At the ML-r2SCAN level, crystalline Ti3Ir on amorphous HfO2 with 4.5 O/nm² between them (remark: a learned potential made the glass) shows a work of adhesion W_ad for rigid separation of 4.28 J m-2.
According to ML-r2SCAN, crystalline Ti3AlN4 on amorphous Al2O3 (remark: a learned potential made the glass) has a work of adhesion W_ad for rigid separation of 1.45 J m-2.
At the ML-r2SCAN level, crystalline Pb₃ScN₄ on top of amorphous ZrO₂ (remark: a learned potential made the glass) shows a work of adhesion W_ad for rigid separation of 1.57 J m-2.
According to ML-r2SCAN, crystalline MgLu on top of amorphous ZrO₂ (remark: a learned potential made the glass) has a work of adhesion W_ad for rigid separation of 4.15 J m-2.